Surrogate-model predictions for materials that may not exist (not simulated directly):

niobium aluminum thallium oxide Nb₄Al₃TlO₁₆ (No. 13), (11-1) face by ML-r²SCAN → ionization potential 7.45 eV
MgZrN2 (I41/amd), Al on Mg's site by ML-HSE (remark: further charges may be stable) → transition level above valence band (+1/0) 1.59 eV
Ca₀.₅Pb₀.₅ZrO₃/AgTaO₃ heterojunction, strained to GdScO₃ (001) by an ML model of a dielectric-dependent hybrid + spin-orbit coupling (remark: this method failed a lab check) → hole barrier from the first layer into the second 0.54 eV
K₆HgPtH₂S₄O₁₂Cl₄ (No. 1) by ML-r²SCAN → predicted band gap 2.94 eV